Machine-learning estimates, not calculations

Calculations on yttrium substituting for aluminum paired with zirconium substituting for aluminum in α-aluminum oxide with ML-estimated HSE06 (remark: shallow levels aren't counted) yield a (2-/-) double acceptor level above the valence band of 7.88 eV.